These calculated values have been blurred a little, so none is exact

With approximate HSE06, we obtain for Fe on interstitial sites with charge +1 in zinc-blende GaAs (unpaired electrons: 3) (remark: The search reached its limit of time before it had tried every likely hop, so a lower path is likelier than usual) a kinetic barrier to long-range diffusion (in all three dimensions) of 0.05 eV.
With approximate HSE06, we obtain for S on the O site next to a vacant Zn site in wurtzite ZnO (remark: S_O–v_Zn can rearrange into a lower defect) a binding energy (positive if they attract) (S_O(0) + v_Zn(0) → S_O–v_Zn(0)) of 2.38 eV.
With approximate HSE06 hybrid DFT, we obtain for Mg on Si's site next to vanadium (V, which isn't a vacancy) on Si's site in 4H-SiC in P63mc a binding energy (positive if they attract) (between neutral defects) of 1.41 eV.
Calculations on the Al_Hf-Ta_Hf pair in monoclinic HfO2 in P21/c with approximate HSE06 yield a binding energy with the Fermi level at mid-gap of 0.99 eV.
Calculations on C on N's site next to Si on B's site in bulk hexagonal BN with approximate HSE06 (remark: C_N–Si_B(-2) may not be converged) yield a pair binding energy (C_N(-1) + Si_B(-1) → C_N–Si_B(-2)) of -0.21 eV.
Calculations on the nearest-neighbour pair of N on the O sublattice and one Ca atom in place of a host La atom in rhombohedral LaAlO3 in R-3c with approximate HSE06 (remark: Ca_La–N_O(+5) may not be converged) yield a binding energy (positive if they attract) (Ca_La(+1) + N_O(+4) → Ca_La–N_O(+5)) of 2.38 eV.
With approximate HSE06, we obtain for the Al_Si-Si_Hf pair in hafnon, HfSiO4 (remark: Al_Si–Si_Hf(+1) can rearrange into a lower defect; Al_Si–Si_Hf can rearrange into a lower defect; the host may rearrange around Al_Si–Si_Hf(+1); the host may rearrange around Al_Si–Si_Hf(+2)) a thermodynamic charge transition level (+2/+1) from the valence band of 0.71 eV.
Calculations on one F atom in place of a host O atom and the F-on-O substitution side by side in rock-salt MgO with approximate HSE06 yield an association energy for F_O(+1) + F_O(+1) → F_O–F_O(+2) of -0.43 eV.
Calculations on the Sr-on-Hf substitution immediately neighbouring Al substituting for Hf in Hf0.5Zr0.5O2 in hafnia's polar orthorhombic form, with Hf and Zr in alternate (001) planes with approximate HSE06 (remark: the host may rearrange around Al_Hf–Sr_Hf(-1)) yield a position of the -1/-3 level above the VBM of 1.7 eV.
Calculations on Sc_B + V_B complex, q = -3 in zinc-blende BAs with approximate HSE06 yield a rate-limiting migration barrier (in all three dimensions) of 3.59 eV.
With approximate HSE06, we obtain for B on Si's site next to Hf on Si's site in β-Si3N4 (remark: some electrons of B_Si–Hf_Si(-2) may be the host's own; some electrons of B_Si–Hf_Si(-3) may be the host's own) a thermodynamic charge transition level (-2/-3) from the valence band of 5.56 eV.
Calculations on Cd on In's site next to a vacancy of In in zinc-blende InP in F-43m with approximate HSE06 (remark: Cd_In–v_In can rearrange into a lower defect; v_In can rearrange into a lower defect) yield a complex binding energy with E_F at the conduction band's bottom of -0.85 eV.
Calculations on He atom at an interstitial site in charge state 0 in YF3 (orthorhombic) with approximate r2SCAN yield an energy barrier for diffusion (excluding formation) (along [0 1 0]) of 0.42 eV.
Calculations on a complex of Sn substituting for Si and interstitial Cu at nearest-neighbour separation in diamond cubic Si in Fd-3m with approximate HSE06 yield a +1/0 ionization level above the VBM of 1.01 eV.
With approximate HSE06, we obtain for C substituting for N as a nearest neighbour of the O vacancy in Si2N2O in Cmc21 a (0/-1) level measured from the valence band maximum of 2.89 eV.
Calculations on interstitial Zn atoms with charge +2 in SiO2 in P3221 (α-quartz) with approximate HSE06 yield an activation energy for migration (along [0 0 1]) of 0.15 eV.
Calculations on C occupying one O site in the first coordination shell of Fe occupying one Ga site in β-Ga2O3 with approximate HSE06 yield a thermodynamic +3/+1 level above the valence band of 2.74 eV.
Calculations on the first-neighbour pair formed by one C atom in place of a host S atom and N at a site normally held by S in 2H-MoS2 in P63/mmc with approximate HSE06 yield a E_B (neutral) of 0.91 eV.
With approximate HSE06, we obtain for a nearest-neighbor pair of a vacant La site and N at an O site in hexagonal La2O3 a binding energy (positive if they attract) (N_O(0) + v_La(-3) → N_O–v_La(-3)) of -0.04 eV.
With approximate HSE06, we obtain for N on the O site paired with Sn at an In site in bixbyite In2O3 a +2/+1 charge-state transition energy above the VBM of 0.88 eV.
Calculations on a complex of a Si_Ga substitution and a zinc atom occupying a gallium site in wurtzite GaN with approximate HSE06 yield an energy released by the reaction Si_Ga(+1) + Zn_Ga(-1) → Si_Ga–Zn_Ga(0) of 0.26 eV.
Calculations on substitutional tellurium on the arsenic sublattice beside an O_As substitution in zinc-blende AlAs in F-43m with approximate HSE06 (remark: the host may rearrange around O_As–Te_As(0)) yield a pair binding energy at total charge 0 of 0.75 eV.
With approximate HSE06, we obtain for Mg on Sc's site next to a vacancy of O in bixbyite Sc2O3 a neutral-state association energy of 4.23 eV.
With approximate HSE06, we obtain for the +2 state of S(i) in BeO in P63mc (wurtzite) a diffusion barrier (along [1 1 0]) of 0.94 eV.